Approximate values from a learned model for known or invented materials

| Formula | Space group | System | Functional | Ionisation energy [eV] |
|---|---|---|---|---|
| monoclinic calcium sulfate | P21/m | (001) slab, from the bulk band edges | ML-r2SCAN meta-GGA | 8.04 |
| orthorhombic strontium gold tin selenide (SrAu2SnSe4) | I222 | (010) slab, from the bulk band edges | ML-HSE06 hybrid DFT | 5.62 |
| monoclinic strontium copper scandium sulfide (SrCuScS3) | P21/m | (100) slab, from the bulk band edges | ML-HSE06 hybrid DFT | 5.08 |
| orthorhombic Gd(TeO3)Br | Pnma | (001) slab, from the bulk band edges | ML-r2SCAN meta-GGA | 7.20 |
| monoclinic calcium metatantalate | C2/m | (010) slab, from the bulk band edges | ML-HSE06 hybrid DFT | 8.07 |
| CaNiO2 | Pna21 | (010) surface, from the bulk band edges | ML-HSE06 hybrid DFT | 4.81 |
| SnO2 | P42/nmc | (100) surface, from the bulk band edges | ML-r2SCAN meta-GGA | 8.12 |
| Cs2K4Mn2O5 | C2/m | (11-1) surface, from the bulk band edges | ML-r²SCAN+U | 1.77 |
| monoclinic barium thorium zirconium oxide (Ba2ThZrO6) | P21/c | (101) slab, from the bulk band edges | ML-HSE06 hybrid DFT | 5.33 |
| SrAl2Te2S2 | Cccm | (010) surface, from the bulk band edges | ML-r²SCAN+rVV10 | 4.33 |
| rhombohedral P3Te2O12 | R-3 | (2-1-13) slab, from the bulk band edges | ML-HSE06 hybrid DFT | 7.93 |
| tetragonal RbNaGdNbO5 | P4/nmm | (001) slab, from the bulk band edges | ML-HSE06 hybrid DFT | 4.47 |